Task: estimate the ML-HSE06 result for W3Si2O13 [P-1].
Answer: predicted band gap 3.41 eV

Task: estimate the ML-GW (G₀W₀@r2SCAN) result for Zr3Ca2O8 [R-3m].
Answer: predicted band gap 6.06 eV

Task: estimate the ML-HSE06+D3 result for Y2GeBr2 [R-3m].
Answer: predicted band gap 0.55 eV

Task: estimate the ML-DD-r2SCANH with spin-orbit coupling result for RuOs2CuTa [P1].
Answer: predicted band gap 0.46 eV

Q: What does ML-HSE06 give for Sn3NpBa2 [C2/m]?
A: The predicted band gap is 0.00 eV.

Task: estimate the ML-DD-RSH-CAM result for gallium vanadate [Cmcm].
Answer: predicted band gap 6.33 eV

Q: What does ML-HSE06 give for W3SiN5 [C2/m]?
A: The predicted band gap is 0.00 eV.

Q: What does ML-HSE06 give for TaPtNiTe3 [P21/m]?
A: The predicted band gap is 0.00 eV.

Q: What does ML-HSE06 give for Ni31FeO32 [Fmm2]?
A: The predicted band gap is 2.84 eV.

Task: estimate the ML model of an optimally tuned hybrid with spin-orbit coupling result for Tl2P4O9 [I-42d].
Answer: predicted band gap 6.42 eV

Q: What does ML-HSE06 give for potassium chloride [Fm-3m]?
A: The predicted band gap is 6.62 eV.

Task: estimate the ML-GW (G₀W₀@r2SCAN) result for hafnium oxysulfide [P213].
Answer: predicted band gap 4.46 eV